a-Al$_{0.66}$Zr$_{0.19}$Ga$_{0.15}$O$_{1.595}$ by ML-r²SCAN (remark: a learned potential made the glass) -> static dielectric constant ε$_{0}$ 11.6
a-Si$_{0.75}$Zr$_{0.14}$B$_{0.11}$O$_{1.945}$ by ML-r²SCAN (remark: a learned potential made the glass) -> static dielectric constant ε$_{0}$ 4.88